Compound; Functional; Remark; Barrier height ΦBn [eV]
NbAl3 on Ge(110); ML-r2SCAN with HSE06 band edges; this method failed a lab check; 0.48
ZrNi on SiGe(001); ML-r2SCAN with HSE06 band edges; this method failed a lab check; 0.49
LaRh2/InAs (110) interface; ML-r2SCAN with HSE06 band edges; this method failed a lab check; -0.51
Mo2N on Si(001); ML-r2SCAN with HSE06 band edges; this method failed a lab check; 0.56
RuB2/H-terminated diamond (110) interface; ML-r2SCAN with HSE06 band edges; this method failed a lab check; 4.82
ZrIr2 on β-Ga2O3(001); ML-r2SCAN with HSE06 band edges; this method failed a lab check; 0.09
CoSi2/AlGaN2 (000-1) interface; ML-r2SCAN with HSE06 band edges; this method failed a lab check; 0.74
Pd2Ga/GaAs (100) interface; ML-r2SCAN with HSE06 band edges; this method failed a lab check; 0.77
PdPb2/AlP (001) interface; ML-r2SCAN with HSE06 band edges; this method failed a lab check; 0.86
CuAl2/ZnO (000-1) interface; ML-r2SCAN with HSE06 band edges; this method failed a lab check; -0.21
NbPt2 on O-terminated diamond(110); ML-r2SCAN with HSE06 band edges; this method failed a lab check; 3.58
TiCu on GaSb(110); ML-r2SCAN with HSE06 band edges; this method failed a lab check; 0.24
C49-TiSi2 on ZnO(0001); ML-r2SCAN with HSE06 band edges; this method failed a lab check; -0.78
Ca3Au/Si (110) interface, with Mg segregated at the interface; ML-r2SCAN with HSE06 band edges; this method failed a lab check; 0.52
PdIn/Si (100) interface; ML-r2SCAN with HSE06 band edges; this method failed a lab check; 0.64
ScPt on O-terminated diamond(110); ML-r2SCAN with HSE06 band edges; this method failed a lab check; 3.75